Estimates, from a fitted model

# ML-estimated enthalpy of formation from the elements [eV/atom]; ML-estimated Debye temperature Θ_D [K]; ML-estimated bulk modulus [GPa]; ML-estimated coefficient of thermal expansion [ppm/K]
beryllium selenate, -1.5, 400, 33.9, 17.0
hafnium zirconium nitride Hf3.93Zr0.07N2.48, -1.6, 370, 213, 6.5
Yb3CeAl3Ni9Ag, -0.48, 290, 119, 12.9
praseodymium oxide PrO13, -0.45, 240, 17.8, 26.0
SrMg(GeO3)2, -2.6, 470, 99, 9.4
Li0.0075Na0.7425CoO2, -1.5, 460, 101, 14.4
potassium cerium aluminum fluoride KCeAlF7, -4.0, 370, 56, 15.4
ytterbium germanide YbGe, -0.8, 240, 70, 15.5
Sr3Lu2SiS8, -2.1, 280, 56, 12.0
intermetallic Nd5Bi3, -0.9, 180, 58, 13.3
intermetallic Cr2AgPd6, -0.13, 280, 156, 12.6
Cs6Ba6B8O21, -2.8, 220, 42.9, 18.4
La0.98Dy0.02H2.9, -0.61, 380, 69, 14.8
TbIO, -3.0, 200, 40.7, 17.4
RbBr2, -1.4, 110, 10.8, 43.6
cesium iron chloride Cs3FeCl6, -1.9, 140, 16.2, 30.1
Mn4NbGe2SbO12, -2.1, 440, 112, 7.2
Co5Sb2, -0.06, 320, 127, 15.2
Sn6Cu, -0.02, 200, 54, 18.0
Er2TeO2, -3.2, 270, 90, 13.9
silver bifluoride, -1.4, 170, 34.9, 22.7
Cl3H10BiI, -0.28, 150, 9.3, 30.5
Ag2MgSnS4, -0.65, 230, 51, 5.0
rubidium sodium lutetium chloride Rb2NaLuCl6, -2.4, 200, 21.9, 31.8
Cd0.11Ca0.89O, -3.1, 580, 116, 13.1
potassium iron oxide K4FeO3, -1.5, 270, 38.5, 23.5
TiBr2O (space group Immm), -2.1, 190, 21.8, 23.0
copper silicide CuSi, -0.04, 430, 119, 13.0
tantalum chromium lead oxide Ta4CrPb4O17, -2.3, 280, 87, 9.4
intermetallic YPd (space group Pm-3m), -0.9, 250, 93, 15.1
indium erbium sulfide InEr3S6, -1.9, 270, 77, 10.8
Y1.9Ge0.1O3.026, -3.8, 500, 150, 8.5